Predictions of a model fitted to DFT for known or invented materials

When oxygen-site nitrogen in Sc2BaSi3O10 (P21/m) (at the allowed chemical potentials that minimize its formation energy) is calculated with ML-r2SCAN with HSE06 band edges (remark: further charges may be stable), the midgap formation energy is 1.32 eV.
We ran ML-r2SCAN on a dilute Cr solute in iridium (Fm-3m) and found that its heat of solution with respect to the pure elemental solute is -0.88 eV.
When Cr6MnTa (P4/mmm) is calculated with ML-r2SCAN, the shear modulus G is 94 GPa.
When VCuAgO5 (P-1) is calculated with ML-HSE06, the estimated band gap Eg is 1.47 eV.
We ran ML-HSE06+SOC on In0.4375Ga0.5625As/In0.5625Al0.4375As0.5P0.1875Sb0.3125 on InP(001) (remark: this method failed a lab check) and found that its valence band discontinuity ΔEv (positive if higher in In0.4375Ga0.5625As) is -0.15 eV.
When Hf2Pt7SeS16 (P-3m1) is calculated with ML-r2SCAN+rVV10, the effective mass of holes is 1.57 m₀.
We ran ML-r2SCAN+rVV10 with HSE06 band edges on a film of ThP (100) on CdF2 (111) (remark: this method failed a lab check) and found that its n-type Schottky barrier is 0.07 eV.
We ran ML-r2SCAN on Ba7Al4Ge9 (Fmm2) and found that its shear modulus G is 28.7 GPa.
We ran ML-r2SCAN+rVV10 on Re (0001)/scheelite-type SrMoO4 (001) (remark: this method failed a lab check) and found that its ideal work of separation is 1.08 J/m2.
When Ca2Rb2Ge2O7 (10-10) (P-31m) is calculated with ML-r2SCAN, the ionization potential is 4.15 eV.
When B-doped Al at 400 K is calculated with ML-r2SCAN, the free energy change per solute atom on segregation from the bulk to grain boundaries is -0.88 eV.
We ran ML-r2SCAN+U+rVV10 on RuCsBr3 (C2/m) and found that its conduction-band effective mass is 3.2 m₀.
We ran ML-r2SCAN+rVV10 on C26H26O2Pa10S14 (122) (P-1) and found that its ionization potential is 5.22 eV.
We ran ML-r2SCAN on ScZr2N (20-23) (P63/mmc) and found that its surface formation energy is 1.70 J/m2.
When the Ga0.75In0.25Sb–In0.125Al0.125Ga0.75As0.5Sb0.5 heterointerface, pseudomorphic on InP(001) is calculated with ML-HSE06+SOC (remark: this method failed a lab check), the conduction band discontinuity ΔEc (positive if higher in In0.125Al0.125Ga0.75As0.5Sb0.5) is -0.18 eV.
When Mn2PV3O12 (Pm) is calculated with ML-r2SCAN+U, the effective mass of holes is 3.7 m₀.
We ran ML-r2SCAN on TcTi3 (Immm) and found that its bulk resistivity at room temperature is 36.1 micro-ohm cm.
We ran ML-r2SCAN on ordered Ba0.25Ca0.75Au2F8 (P-1) and found that its estimated band gap Eg is 2.60 eV.
We ran ML-r2SCAN with HSE06's shift on amorphous Si20.3Sc14.5Ca1.4O63.8 (remark: a learned potential made the glass; this method failed a lab check) and found that its estimated optical gap E_opt from Tauc extrapolation is 6.07 eV.
When IrMg2O4 (10-10) (P-62m) is calculated with ML-RPBE, the DFT (RPBE) adsorption energy for H* is -1.21 eV.
We ran ML-PBEsol on MnZn12Cd3Se16 (111) (I-43m) and found that its ionization potential is 5.51 eV.
When erbium orthotantalate (I41/a) is calculated with ML-r2SCAN (remark: without LO-TO splitting), the highest optical phonon frequency at Γ is 812 cm-1.
When La4RhGa2 (R-3m) is calculated with ML-r2SCAN, the shear modulus G is 16.3 GPa.
When VZrAs (210) (Pnma) is calculated with ML-r2SCAN, the work function φ is 3.94 eV.
When ordered K1.5Li1.5Nb8O21 (P4/mmm) is calculated with ML-r2SCAN, the plasma frequency ωp is 1.50 eV.
When ML WSi2N4/TiSe2 is calculated with ML-r2SCAN+rVV10, the unrelaxed separation energy per unit area is 0.29 J/m2.
When crystalline Hf3MoC4 on Al2O3, interfacial oxygen 7 nm⁻² is calculated with ML-r2SCAN (remark: a learned potential made the glass; this method failed a lab check), the effective workfunction Φ_eff is 4.27 eV.
When indium-site tin in ordered In0.5Ga0.5As (I-42d) (at the allowed chemical potentials that minimize its formation energy) is calculated with ML-r2SCAN+rVV10 with HSE06 band edges (remark: further charges may be stable), the midgap formation energy is -0.08 eV.
We ran ML-r2SCAN+rVV10 on YOF (0001)/CuCl (111)A (remark: this method failed a lab check) and found that its ideal work of separation is 0.35 J/m2.
When calcium hexafluoroplumbate(IV) (Fm-3m) is calculated with ML-r2SCAN, the effective mass of holes is 5.3 m₀.
We ran ML-r2SCAN+rVV10 on InHf2O (20-21) (P63/mmc) and found that its surface formation energy is 1.53 J/m2.